Estimated by a model fitted to DFT

film of monoclinic TaS3(10-2) on half-Heusler NdPdBi(100)
functional: surrogate r²SCAN+rVV10
remark: this method failed a lab check: work of separation
work per unit area to separate the interface into two free surfaces: 1.02 J m-2

film of rhombohedral MoB2(10-11) on bcc Cr(110)
functional: surrogate r²SCAN+rVV10
work per unit area to separate the interface into two free surfaces: 4.91 J m-2

film of orthorhombic KAuO2(011) on tetragonal CuInSe2(101)
functional: surrogate r²SCAN+rVV10
work per unit area to separate the interface into two free surfaces: 0.77 J m-2

Pnma PdSi(011) on P6/mmm YGa2(10-11)
functional: surrogate r²SCAN+rVV10
work per unit area to separate the interface into two free surfaces: 2.11 J m-2

film of C49 ZrSi2(010) on MAX-phase Ti2AlN(0001)
functional: surrogate r²SCAN+rVV10
work per unit area to separate the interface into two free surfaces: 5.34 J m-2

B-terminated ReB2(0001)–Ag(111) interface
functional: surrogate r²SCAN+rVV10
remark: this method has passed no lab check, and failed one on pairs that react
reversible work per unit area to separate the interface into two free surfaces: 1.72 J m-2

R-3c LaCuO3(01-12) on P6/mmm YB2(11-20)
functional: surrogate r²SCAN+rVV10
work per unit area to separate the interface into two free surfaces: 5.82 J m-2

Fm-3m Rh(111) on Pnma LaFeO3(110)
functional: surrogate r²SCAN+rVV10
remark: this method failed a lab check: work of separation
work per unit area to separate the interface into two free surfaces: 1.41 J m-2

film of cubic ScPt3(100) on orthorhombic AgCuS(110)
functional: surrogate r²SCAN+rVV10
remark: this method failed a lab check: work of separation
work per unit area to separate the interface into two free surfaces: 2.3 J m-2

film of trigonal CaMg2Sb2(0001) on orthorhombic PbBr2(001)
functional: surrogate r²SCAN+rVV10
work per unit area to separate the interface into two free surfaces: 0.66 J m-2

F-43m BeTe(110) on Fm-3m Mg2Sn(110)
functional: surrogate r²SCAN+rVV10
work per unit area to separate the interface into two free surfaces: 0.32 J m-2

Pnnm NiSb2(101) on Fm-3m PbSe(110)
functional: surrogate r²SCAN+rVV10
remark: this method failed a lab check: work of separation
work per unit area to separate the interface into two free surfaces: 0.66 J m-2

film of orthorhombic PtGe(001) on MAX-phase Zr2InN(0001)
functional: surrogate r²SCAN+rVV10
work per unit area to separate the interface into two free surfaces: 3.78 J m-2

film of L12 VIr3(111) on hexagonal TiB2(0001)
functional: surrogate r²SCAN+rVV10
work per unit area to separate the interface into two free surfaces: 6.37 J m-2

film of bcc Mo(110) on cubic ZrN(100)
functional: surrogate r²SCAN+rVV10
work per unit area to separate the interface into two free surfaces: 3.21 J m-2

I41md NbP(001) on I4/mmm Pr2O2Te(103)
functional: surrogate r²SCAN+rVV10
remark: this method failed a lab check: work of separation
work per unit area to separate the interface into two free surfaces: 2.11 J m-2

film of cubic TiRu(100) on monoclinic Ga4GeO8(20-1)
functional: surrogate r²SCAN+rVV10
remark: this method failed a lab check: work of separation
work per unit area to separate the interface into two free surfaces: 1.78 J m-2

film of B20 PdGa(110) on cubic TlBr(110)
functional: surrogate r²SCAN+rVV10
remark: this method failed a lab check: work of separation
work per unit area to separate the interface into two free surfaces: 0.86 J m-2

film of tetragonal BaTiO3(110) on tetragonal Ba2SnO4(001)
functional: surrogate r²SCAN+rVV10
work per unit area to separate the interface into two free surfaces: 0.66 J m-2

film of hexagonal NbB2(10-11) on hexagonal Tc(10-11)
functional: surrogate r²SCAN+rVV10
work per unit area to separate the interface into two free surfaces: 4.72 J m-2

film of orthorhombic PtSi(101) on rutile RuO2(100)
functional: surrogate r²SCAN+rVV10
work per unit area to separate the interface into two free surfaces: 2.03 J m-2

film of tetragonal CoPt(001) on cubic RbCaF3(100)
functional: surrogate r²SCAN+rVV10
remark: this method failed a lab check: work of separation
work per unit area to separate the interface into two free surfaces: 0.6 J m-2

film of tetragonal Ba2PbO4(112) on hexagonal AlN(10-10)
functional: surrogate r²SCAN+rVV10
work per unit area to separate the interface into two free surfaces: 2.05 J m-2

Li(110) on BeAl2O4(100) (olivine structure)
functional: surrogate r²SCAN+rVV10
remark: this method failed a lab check: a work of adhesion's change between two substrates
reversible work per unit area to separate the interface into two free surfaces: 2.08 J m-2